Properties predicted by machine learning for possibly hypothetical materials (not first-principles results):

[ML-DFT (r2SCAN)] Ag6Pd3F14 (space group P2/m): hole effective mass along the c axis = 6.7 m_0